Estimated by a model fitted to DFT

crystal & space group & system & functional & remark & result \\
\hline
wurtzite GaN & P63mc & Nb on Ga's site next to interstitial Na & surrogate HSE06 hybrid DFT & - & association energy (Nb_Ga⁰ + Naᵢ⁺¹ → (Nb_Ga-Naᵢ)⁺¹, > 0 is attractive) 0.27 eV \\
CdTe & F-43m & Mo migration by the interstitial mechanism, zinc-blende, charge +4 & surrogate r2SCAN meta-GGA & - & migration barrier 1.28 eV \\
bixbyite Sc₂O₃ & - & gallium-for-oxygen substitution paired with a hafnium-for-scandium substitution & ML-predicted HSE06 hybrid DFT & shallow levels aren't counted & ε(-1/-2) − E_v 4.89 eV \\
ordered Hf₀.₅Zr₀.₅O₂ & Pc & lanthanum-for-hafnium substitution paired with a zirconium vacancy, an ordered alloy & ML-HSE06 hybrid DFT & shallow levels aren't counted & ε(-1/-2) − E_v 1.87 eV \\
rutile GeO₂ & P4₂/mnm & cadmium-for-germanium substitution paired with a sodium-for-germanium substitution & ML-estimated HSE06 hybrid DFT & shallow levels aren't counted & E_c − ε(-1/-2) 2.17 eV \\
HfO₂ & P2₁/c & Nᵢ diffusion, monoclinic, q = +1 & surrogate HSE06 hybrid DFT & - & migration barrier 2.47 eV \\
La2O3 & P-3m1 & vanadium migration by the interstitial mechanism, hexagonal, charge 0 & ML-estimated r2SCAN meta-GGA & - & migration barrier 1.21 eV \\
diamond (C) & - & substitutional aluminum atom paired with a substitutional chlorine atom & ML-estimated HSE06 hybrid DFT & - & association energy (Al_C⁻¹ + Cl_C⁺³ → (Al_C-Cl_C)⁺², > 0 is attractive) 4.16 eV \\
zinc-blende GaP & F-43m & Cd on Ga's site next to Se on P's site & ML-estimated HSE06 hybrid DFT & - & association energy (neutral pair from neutral constituents, > 0 is attractive) 2.82 eV \\
theta-Al₂O₃ & - & silver-for-aluminum substitution paired with a fluorine-for-oxygen substitution & estimated HSE06 hybrid DFT & shallow levels aren't counted & acceptor ionization energy (0/-1) 1.71 eV \\
wurtzite AlN & P63mc & Ga on Al's site next to Sn on Al's site & surrogate HSE06 hybrid DFT & shallow levels aren't counted & E_c − ε(+1/-1) 1.11 eV \\
β-Ga₂O₃ & - & beryllium in an interstitial position paired with chlorine in an interstitial position & estimated HSE06 hybrid DFT & - & association energy (E_F at the CBM, > 0 is attractive) 1.27 eV \\
MgO & Fm-3m & Ptᵢ diffusion, rock-salt, q = +1 & ML-predicted r2SCAN meta-GGA & - & migration barrier 0.64 eV \\
ZnTe & F-43m & Nb migration by the vacancy mechanism, zinc-blende, on Zn's site, paired with a vacancy of Zn, charge 0 & ML-estimated HSE06 hybrid DFT & - & migration barrier 1.59 eV \\
SiC & F-43m & As migration by the interstitial mechanism, 3C, charge 0 & ML-estimated r2SCAN meta-GGA & - & migration barrier 1.74 eV \\
zinc blende Si₀.₅Ge₀.₅ & F-43m & silver-for-silicon substitution paired with a carbon-for-germanium substitution, an ordered alloy & ML-HSE06 hybrid DFT & shallow levels aren't counted & ε(-1/-2) − E_v 0.84 eV \\